Approximate values from a learned model for possibly hypothetical materials.

crystal	space group	theory	bare plasma frequency ω$_{pl}$ [eV]
tetragonal Ta$_{4}$Co$_{3}$Mn	P4/mmm	ML-r2SCAN meta-GGA	3.81
Co2Ni8Ge	C2/m	ML-r2SCAN meta-GGA	4.56
tetragonal Ca$_{2}$Y$_{2}$Sc$_{2}$Pd$_{3}$Rh$_{3}$	P4/nmm	ML-r2SCAN meta-GGA	3.80
LaY2Au	Pnma	ML-r2SCAN meta-GGA	1.55
monoclinic Hf$_{3}$IrIn$_{3}$	C2/m	ML-r2SCAN meta-GGA	2.88
monoclinic Al$_{3}$Cu$_{2}$As$_{8}$	P2/m	ML-r2SCAN meta-GGA	2.62
Ni3AuBi8	R-3	ML-r2SCAN meta-GGA	3.73
V2WMo2	C2/m	ML-r2SCAN meta-GGA	6.34